Estimated by a model fitted to DFT

In (101) (I4/mmm)/Hf3Ge2 (110) (P4/mbm) by ML-predicted r2SCAN+rVV10 -> ideal work of separation 2.27 J/m²
YCu5 (0001) (P6/mmm)/K3As (0001) (P63/mmc) by ML-predicted r2SCAN+rVV10 (remark: this method failed a lab check: work of separation) -> ideal work of separation 0.74 J/m²
V (110) (Im-3m)/WB (112) (I41/amd) by ML-predicted r2SCAN+rVV10 -> ideal work of separation 5.99 J/m²
P6/mmm YSi2(10-10) on Pm-3m RbCaF3(100) by ML-predicted r2SCAN+rVV10 (remark: this method failed a lab check: work of separation) -> ideal work of separation 0.42 J/m²
TiIr3 (100) (Pm-3m)/Y2C3 (100) (I-43d) by ML-predicted r2SCAN+rVV10 -> ideal work of separation 3.33 J/m²
SrTl (111) (Pm-3m)/TiGa3 (101) (I4/mmm) by ML-predicted r2SCAN+rVV10 -> ideal work of separation 1.9 J/m²
Bi (0001) (R-3m)/BeO (10-10) (P63mc) by ML-predicted r2SCAN+rVV10 (remark: this method failed a lab check: work of separation) -> ideal work of separation 0.36 J/m²
Ti3Al (0001) (P63/mmc)/Pd2B (101) (Pnnm) by ML-predicted r2SCAN+rVV10 -> ideal work of separation 4.4 J/m²
NbTe4 (111) (P4/mcc)/NbAu2 (10-10) (P6/mmm) by ML-predicted r2SCAN+rVV10 -> ideal work of separation 2.83 J/m²
P63/mmc Co(0001) on Fm-3m Mg2Sn(111) by ML-predicted r2SCAN+rVV10 (remark: this method failed a lab check: work of separation) -> ideal work of separation 1.83 J/m²
monoclinic tungsten trioxide-structured WO3 (001) covered by Mo (110) by ML-predicted r2SCAN+rVV10 (remark: this method failed a lab check: a work of adhesion's change between two substrates) -> ideal work of separation 1.96 J/m²
Hf2Ge (112) (I4/mcm)/AgI (111)B (F-43m) by ML-predicted r2SCAN+rVV10 (remark: this method failed a lab check: work of separation) -> ideal work of separation 1.21 J/m²
Cu (100) (Fm-3m)/Li2CeP2 (0001) (P-3m1) by ML-predicted r2SCAN+rVV10 (remark: this method failed a lab check: work of separation) -> ideal work of separation 1.36 J/m²
TaNi2 (112) (I4/mmm)/Dy (0001) (P63/mmc) by ML-predicted r2SCAN+rVV10 -> ideal work of separation 3.89 J/m²
ScCl3 (0001) (R-3)/Ba3P2O8 (0001) (R-3m) by ML-predicted r2SCAN+rVV10 -> ideal work of separation 0.19 J/m²
Ti3AlN (100) (Pm-3m)/MgSb2O6 (100) (P42/mnm) by ML-predicted r2SCAN+rVV10 (remark: this method failed a lab check: work of separation) -> ideal work of separation 4.26 J/m²